Estimates, from a fitted model

For each compound: ML-estimated Debye temperature θ_D [K]; ML-estimated Young's modulus [GPa]
YCo<sub>4</sub>F<sub>8</sub> | 392, 90
Pr<sub>0.9</sub>La<sub>0.1</sub> | 147, 38.4
In<sub>3</sub>SnZn<sub>2</sub> | 177, 43.9
Al<sub>3</sub>Mo<sub>2</sub>P<sub>7</sub> | 544, 198
R-3m Ba0.82Sr0.18Pb3 | 129, 43.8
Ba0.91Se0.09Pb3 | 129, 43.7
TiONi<sub>2</sub> | 377, 171
Ba<sub>0.92</sub>Sr<sub>0.08</sub>Pb<sub>3</sub> | 130, 44.3